Predictions of a model fitted to DFT for known or invented materials (not first-principles results)

CaSnO<sub>3</sub> in P2<sub>1</sub>/m, #11 by ML-r²SCAN → elastic stiffness C44 52.6 GPa
ScMnMg<sub>2</sub> in P4/mmm, #123 by ML-r²SCAN → elastic stiffness C44 59.4 GPa